Be<sub>4</sub>TeS<sub>7</sub> in F-43m, temperature: 300 by ML-r²SCAN → r2SCAN-BTE orientationally averaged lattice thermal conductivity at 300 K in the isotopically pure limit 20.4 W/m-K
Ag<sub>2</sub>CdSiTe<sub>4</sub> in I-4 by ML-r²SCAN → r2SCAN-BTE orientationally averaged lattice thermal conductivity at 300 K in the isotopically pure limit 0.82 W/m-K
PSiS in P2<sub>1</sub>/c, at 300 K by ML-r²SCAN → monoisotopic lattice thermal conductivity 13.4 W/m-K
GaCo<sub>2</sub>TeO<sub>6</sub> in R3, at 300 K by ML-r²SCAN+U → monoisotopic lattice thermal conductivity 8.7 W/m-K
Al<sub>2</sub>GeS in I-42d by ML-r²SCAN → r2SCAN-BTE orientationally averaged lattice thermal conductivity at 300 K in the isotopically pure limit 18.9 W/m-K
NiTi<sub>4</sub>O<sub>10</sub> in I4<sub>1</sub>/a, at 300 K by ML-r²SCAN → monoisotopic lattice thermal conductivity 4.0 W/m-K
Li<sub>3</sub>VSe<sub>4</sub> in P-43m by ML-r²SCAN+rVV10 → r2SCAN-BTE orientationally averaged lattice thermal conductivity at 300 K in the isotopically pure limit 1.46 W/m-K
MgPdTeO<sub>6</sub> in P-31c, at 300 K by ML-r²SCAN → monoisotopic lattice thermal conductivity 16.1 W/m-K
GaIn<sub>2</sub>P<sub>3</sub> in Cc by ML-r²SCAN+rVV10 → r2SCAN-BTE orientationally averaged lattice thermal conductivity at 300 K in the isotopically pure limit 40 W/m-K
NaLi<sub>2</sub>Co<sub>3</sub>Pt<sub>3</sub>S<sub>12</sub> in C2, at 300 K by ML-r²SCAN → monoisotopic lattice thermal conductivity 6.3 W/m-K
M'-europium orthotantalate, at 300 K by ML-r²SCAN → monoisotopic lattice thermal conductivity 7.2 W/m-K
Y<sub>2</sub>Ge<sub>2</sub>O<sub>7</sub> (yttrium pyrogermanate) in Fd-3m by ML-r²SCAN → r2SCAN-BTE orientationally averaged lattice thermal conductivity at 300 K in the isotopically pure limit 7.6 W/m-K
ZnCuCr2F8 in C2/m, at 300 K by ML-r²SCAN+U → monoisotopic lattice thermal conductivity 2.80 W/m-K
LaTa7O19 in P-6c2 by ML-r²SCAN → r2SCAN-BTE orientationally averaged lattice thermal conductivity at 300 K in the isotopically pure limit 2.06 W/m-K
NaCuF<sub>2</sub> in R-3m, at 300 K by ML-r²SCAN+U → monoisotopic lattice thermal conductivity 4.5 W/m-K
LiCdAl<sub>3</sub>Sb<sub>4</sub> in P-42m, temperature: 300 by ML-r²SCAN+rVV10 → r2SCAN-BTE orientationally averaged lattice thermal conductivity at 300 K in the isotopically pure limit 8.9 W/m-K
RbVS<sub>2</sub> in C2/c, at 300 K by ML-r²SCAN+rVV10 → monoisotopic lattice thermal conductivity 2.29 W/m-K
Zr2Sc4TaNbN10 in Cmmm, at 300 K by ML-r²SCAN → monoisotopic lattice thermal conductivity 10.2 W/m-K
DyGe3O in P-3m1 by ML-r²SCAN+rVV10 → r2SCAN-BTE orientationally averaged lattice thermal conductivity at 300 K in the isotopically pure limit 13.3 W/m-K
Sr<sub>5</sub>Nb<sub>4</sub>O<sub>15</sub> in P-3c1, temperature: 300 by ML-r²SCAN+rVV10 → r2SCAN-BTE orientationally averaged lattice thermal conductivity at 300 K in the isotopically pure limit 2.25 W/m-K
C<sub>12</sub>H<sub>8</sub>CoN<sub>4</sub>O<sub>2</sub> in P2<sub>1</sub>/c, at 300 K by ML-r²SCAN+rVV10 → monoisotopic lattice thermal conductivity 2.07 W/m-K
TiGeF<sub>6</sub> in P-1, at 300 K by ML-r²SCAN → monoisotopic lattice thermal conductivity 1.36 W/m-K
Na<sub>2</sub>HfSb(PO<sub>4</sub>)<sub>3</sub> in Cc by ML-r²SCAN → r2SCAN-BTE orientationally averaged lattice thermal conductivity at 300 K in the isotopically pure limit 0.89 W/m-K
Ba<sub>12</sub>Na<sub>14</sub>S<sub>3</sub>O<sub>22</sub> in P3<sub>1</sub>12, at 300 K by ML-r²SCAN → monoisotopic lattice thermal conductivity 1.17 W/m-K
Y3Al2In2GaO12 in Ia-3d, at 300 K by ML-r²SCAN → monoisotopic lattice thermal conductivity 5.6 W/m-K
AgFe2InTe4 in I-42m, at 300 K by ML-r²SCAN+rVV10 → monoisotopic lattice thermal conductivity 2.84 W/m-K
Tl3Re2OBr10 in I4/mmm by ML-r²SCAN → r2SCAN-BTE orientationally averaged lattice thermal conductivity at 300 K in the isotopically pure limit 0.36 W/m-K
Ra<sub>2</sub>(Se<sub>2</sub>O<sub>5</sub>)(SeO<sub>3</sub>) in P-1, at 300 K by ML-r²SCAN → monoisotopic lattice thermal conductivity 0.74 W/m-K
Cu<sub>2</sub>In<sub>2</sub>Te<sub>3</sub>S in C2 by ML-r²SCAN → r2SCAN-BTE orientationally averaged lattice thermal conductivity at 300 K in the isotopically pure limit 5.8 W/m-K
NaTlBaSe3 in Cc, temperature: 300 by ML-r²SCAN+rVV10 → r2SCAN-BTE orientationally averaged lattice thermal conductivity at 300 K in the isotopically pure limit 0.50 W/m-K
MgGaAlS<sub>4</sub> in I-4, at 300 K by ML-r²SCAN → monoisotopic lattice thermal conductivity 11.5 W/m-K
Sr3Nb3As2PO18 in Imm2, at 300 K by ML-r²SCAN → monoisotopic lattice thermal conductivity 1.15 W/m-K